compound	space group	system	method	remark	result
(0001)-oriented Ti2TaSi2N6 surface	P63/mmc, no. 194	-	ML-r²SCAN	-	workfunction 4.96 eV
non-crystalline Al2O3-Ta2O5 (molar ratio 61:39)	-	-	ML-r2SCAN+rVV10	a learned potential made the glass	mass density (ρ) 5.55 g/cm^3
Hf8GeSi7	P-1	Si migration by the vacancy mechanism, path: the easiest	ML-r2SCAN on a learned potential's paths	-	diffusion energy barrier 1.20 eV
SrFeSbO5	Pbam, no. 55	vacancy-mediated O self-diffusion, ion charge: -2, path: the easiest	ML-r2SCAN on a learned potential's paths	-	diffusion energy barrier 0.77 eV
Sr5MgWC3O15	I-4m2, no. 119	-	ML-HSE06	-	estimated energy band gap 4.31 eV
non-crystalline Bi2O3-Al2O3-Ga2O3 (molar ratio 91:6:3)	-	-	ML-r2SCAN+rVV10	a learned potential made the glass	mass density (ρ) 8.09 g/cm^3
non-crystalline SrO-Al2O3-TeO2 (molar ratio 71.8:10.5:17.7)	-	-	ML-r2SCAN+rVV10	a learned potential made the glass	mass density (ρ) 4.54 g/cm^3
Gd4IrTe3	R-3m, no. 166	-	ML-r²SCAN	-	room-temperature resistivity 94 μΩ cm
NaF(110)–Ni(111) interface	-	-	ML-r2SCAN+rVV10 with HSE06 band edges	-	n-type Schottky barrier 3.43 eV
Hf2NiZn3	P6/mmm, no. 191	-	ML-r²SCAN	-	E_form -0.28 eV/atom
non-crystalline C70Sb18N7H5 (ρ = 2.925 g/cm³)	-	-	ML-r2SCAN+rVV10	a learned potential made the glass	formation energy relative to the pure elements 0.44 eV/atom
non-crystalline Ta2O5-SiO2-Al2O3-TiO2 (molar ratio 26.8:46.5:14.1:12.7)	-	-	an ML model of a learned potential	-	mass density (ρ) 4.28 g/cm^3
hexagonal PbI2(0001) [4H polytype]/tetragonal Ga2AsP(001) [zincblende (100)]	-	-	ML-r2SCAN+rVV10	this method failed a lab check	ideal work of separation (W_sep) 0.24 J/m2
Y0.8Nd0.2Se1.5 on 4H-SiC	-	-	ML-r2SCAN with hybrid band edges	a learned potential made the glass; this method failed a lab check; 4f levels left out	conduction band step from 4H-SiC to Y0.8Nd0.2Se1.5 -0.08 eV
PtS2	P-3m1, no. 164	F substituting for S	ML-DD-RSH-CAM	further charges may be stable	(0/1+) donor level above the valence band 0.54 eV
Ce2ZrSe5	Pnma, no. 62	-	ML-r²SCAN	without LO-TO splitting	highest Γ-point phonon frequency 231 1/cm
La3B5O12	I-43m	(310) surface	ML-r²SCAN	-	surface energy γ 0.96 J/m2
In2AgPt2Au2Se8	R3m, no. 160	-	ML-r2SCAN+rVV10	-	estimated energy band gap 0.00 eV
LaY2Cd3O3	P4/mnc, no. 128	-	ML-r2SCAN+U	-	bulk elastic modulus 79 GPa
non-crystalline SrO-La2O3 (molar ratio 75.8:24.2)	-	-	ML-r2SCAN+rVV10	a learned potential made the glass	elastic modulus 57 GPa
CaGa4As4Se	R3m, no. 160	Se monovacancy	ML-r2SCAN with HSE06 band edges	further charges may be stable	(1-/0) acceptor level above the valence band 1.08 eV
film of hexagonal TaS2(0001) on orthorhombic PbO(100)	-	-	ML-r2SCAN+rVV10 with HSE06 band edges	this method failed a lab check	n-type Schottky barrier 2.56 eV
tetragonal GeO2(100)/tetragonal CoSi2(001)	-	-	ML-r2SCAN+rVV10	this method failed a lab check	ideal work of separation (W_sep) 1.91 J/m2
Na6VO5Br	F-43m	neutral V vacancy, V-rich	ML-r²SCAN	-	energy of formation 13.20 eV
non-crystalline S38Te33Fe23Sn6	-	-	ML-r2SCAN with HSE06's shift	a learned potential made the glass; this method failed a lab check	estimated Tauc band gap 0.98 eV
film of tetragonal MoO2(100) on tetragonal MgSb2O6(100)	-	-	ML-r2SCAN+rVV10 with HSE06 band edges	this method failed a lab check	n-type Schottky barrier 0.24 eV
Ti3MnRu4	P4/mmm	-	ML-r²SCAN	-	bulk elastic modulus 222 GPa
Mn3FeWO3F14	P-3m1	at 300 K	ML-r2SCAN+U	-	monoisotopic lattice thermal conductivity 2.52 W/m-K
La5Si3/6H-SiC(0001)	-	-	ML-r2SCAN with HSE06 band edges	this method failed a lab check	n-type Schottky barrier 0.83 eV
LiBeAs	P4/nmm, no. 129	Be-on-Li antisite	ML-HSE06	further charges may be stable	(0/1+) donor level above the valence band 1.40 eV
LiF(110)–Cu(001) interface	-	-	ML-r2SCAN+rVV10	this method failed a lab check	separation work 0.55 J/m2
a-W79Mg21	-	-	ML-r²SCAN	a learned potential made the glass	formation energy relative to the pure elements 0.51 eV/atom